Surrogate-model predictions

crystal; theory; remark; work of separation [J/m²]
P-3m1 SrZn2P2(0001) on Pnma MoO3(100); ML-r2SCAN+rVV10; -; 0.6
tetragonal Zr₂Ni(211)/trigonal Nd₂O₂Se(0001) stack; ML-r2SCAN+rVV10; this method failed a lab check: work of separation; 1.96
trigonal Mg₃Sb₂(0001)/trigonal AgScSe₂(101̄2) stack; ML-r2SCAN+rVV10; -; 1.04
hexagonal Zr(0001)/cubic LaPd₃(100) stack; ML-r2SCAN+rVV10; -; 4.24
cubic MgAu(110)/cubic Ca(111) stack; ML-r2SCAN+rVV10; -; 1.63
cubic PtIn₂(111)/cubic LaRu₂(100) stack; ML-r2SCAN+rVV10; -; 2.35
hexagonal Pt₂B(0001)/orthorhombic CuSbS₂(001) stack; ML-r2SCAN+rVV10; this method failed a lab check: work of separation; 1.71
P63/mmc Nb2AlC(10-10) on I41/amd GdVO4(100); ML-r2SCAN+rVV10; this method failed a lab check: work of separation; 1.03
P63/mmc Ti2GaC(10-10) on P42/mnm TiO2(110); ML-r2SCAN+rVV10; this method failed a lab check: work of separation; 1.9
cubic SrMg(111)/orthorhombic TiB(101) stack; ML-r2SCAN+rVV10; -; 2.34
orthorhombic Pd₃B(010)/cubic ThN(100) stack; ML-r2SCAN+rVV10; -; 2.83
Nb(110)/O-terminated PtCoO₂(0001) stack; ML-r2SCAN+rVV10; this method has passed no lab check, and failed one on pairs that react; 5.03
I4/mcm Zr2Ni(110) on P63/mmc BN(0001); ML-r2SCAN+rVV10; this method failed a lab check: work of separation; 0.67
cubic TiC(100)/cubic LuIr₂(110) stack; ML-r2SCAN+rVV10; -; 3.14
cubic Ti₃AlN(110)/tetragonal In(001) stack; ML-r2SCAN+rVV10; -; 2.92
cubic Nb₃Au(100)/tetragonal SrMoO₄(112) stack; ML-r2SCAN+rVV10; this method failed a lab check: work of separation; 1.83
cubic LaNi₂(111)/trigonal BaMg₂P₂(0001) stack; ML-r2SCAN+rVV10; this method failed a lab check: work of separation; 1.27
Ni(111) on Ta-ended TaN(10−11) (tungsten carbide structure); ML-r2SCAN+rVV10; this method has passed no lab check, and failed one on pairs that react; 4.58
Fd-3m TiW(100) [bcc (100)] on Pm-3n V3Si(100); ML-r2SCAN+rVV10; -; 4.88
hexagonal Ho(0001)/trigonal MgI₂(0001) stack; ML-r2SCAN+rVV10; this method failed a lab check: work of separation; 0.4
P213 FeSi(110) on P4/nmm BiOI(001); ML-r2SCAN+rVV10; -; 0.32
P6322 Ni3N(11-21) on Pm-3m BaSnO3(110); ML-r2SCAN+rVV10; this method failed a lab check: work of separation; 1.8
hexagonal CrSb(0001)/cubic Ag(100) stack; ML-r2SCAN+rVV10; -; 1.46
Pm-3m ScPt3(100) on Pnma NdScO3(101); ML-r2SCAN+rVV10; this method failed a lab check: work of separation; 2.27
hexagonal NbB₂(0001)/tetragonal BaSrTi₂O₆(110) [perovskite (100)] stack; ML-r2SCAN+rVV10; this method failed a lab check: work of separation; 2.93
hexagonal Ru(0001)/cubic GaAs(110) stack; ML-r2SCAN+rVV10; this method failed a lab check: work of separation; 2.51
cubic NdSe(100)/cubic HfIr₃(100) stack; ML-r2SCAN+rVV10; -; 3.1
cubic ThN(100)/cubic TiN(100) stack; ML-r2SCAN+rVV10; -; 1.49
hexagonal Pd₂Ge(101̄0)/monoclinic LaVO₄(001) stack; ML-r2SCAN+rVV10; this method failed a lab check: work of separation; 0.9
tetragonal TbAsO₄(100)/orthorhombic K₂S₃(110) stack; ML-r2SCAN+rVV10; -; 0.59
cubic Mo(110)/tetragonal Nb₅Ge₃(211) stack; ML-r2SCAN+rVV10; -; 4.36
P63/mmc Co(10-10) on F-43m BN(100); ML-r2SCAN+rVV10; this method failed a lab check: work of separation; 3.09